Estimates from a network trained on simulations (not simulated directly):

| Compound | Space group | Case | Functional | Remark | Result |
|---|---|---|---|---|---|
| Zn₀.₂₅Cd₀.₇₅Se/Cd₀.₆₂₅Mg₀.₃₇₅S₀.₆₈₇₅Se₀.₁₂₅Te₀.₁₈₇₅ heterojunction on a (110) InP substrate | - | - | ML-HSE06 + SOC | this method failed a lab check | barrier height for electrons going from Zn₀.₂₅Cd₀.₇₅Se to Cd₀.₆₂₅Mg₀.₃₇₅S₀.₆₈₇₅Se₀.₁₂₅Te₀.₁₈₇₅ 0.34 eV |
| Cl5 Ge2 Rb1 | C2/m, No. 12 | - | ML-r2SCAN+rVV10 | - | predicted Eg 2.53 eV |
| BaCa2WN4 | Pmn21 | - | ML-r²SCAN | - | high-frequency dielectric constant 4.86 |
| As1 Be1 Sb1 Sr2 | I4₁22, No. 98 | - | ML-r2SCAN+rVV10 | - | heat of formation -0.96 eV atom⁻¹ |
| Al3 B1 Sb4 | P-43m, No. 215 | - | ML-r²SCAN | - | B0 61 GPa |
| Y₁₈.₃Si₉.₉Nb₇O₆₄.₈ glass | - | - | ML-r2SCAN+rVV10 | a learned potential made the glass | Young's modulus of elasticity 97 GPa |
| Cu1 Ni1 S3 Sb1 | P2₁2₁2₁, No. 19 | fluorine substitutional on sulfur (F_S), in the growth environment that most promotes this defect | ML-r2SCAN with HSE06 band edges | further charges may be stable | E_form (EF at midgap) 1.17 eV |
| YRh4CuSi2 | P-4m2 | - | ML-r²SCAN | - | plasma energy 3.80 eV |
| In3Cr2Al18 | Fd-3m | Al and In on each other's sites, charge: 0 | ML-r²SCAN | - | swap energy ΔE_swap for two nearby atoms 0.40 eV |
| monolayer α-In₂Se₃ (octahedral In down) contacted by Ru(11-20) | - | - | ML-r2SCAN+rVV10 with HSE06 band edges | this method failed a lab check | n-type barrier height -0.05 eV |
| Al2 Ge4 W3 | C2, No. 5 | - | ML-r²SCAN | - | plasma energy 2.73 eV |
| cobalt-silicon-phosphorus glass (46 at.% Co, 21 at.% Si and 33 at.% P) | - | - | ML-r²SCAN | a learned potential made the glass; the modulus is about 15% above a fully relaxed glass's | Young's modulus of elasticity 167 GPa |
| Fe1 Mo3 S8 | P-6m2, No. 187 | - | ML-HSE06 | - | predicted Eg 0.42 eV |
| CaSi2O5 | P-1 | Al on Si's site | ML-HSE06 | further charges may be stable | (0/-) defect level above the top of the valence band 0.80 eV |
| crystalline In3HfN4 on amorphous Al2O3 with 7 O/nm² between them | - | - | ML-r²SCAN | a learned potential made the glass | rigid work of separation 2.81 J/m^2 |
| As1 N1 Sr2 Zn1 | P2₁/m, No. 11 | - | ML-r²SCAN | - | electron effective mass 0.87 m0 |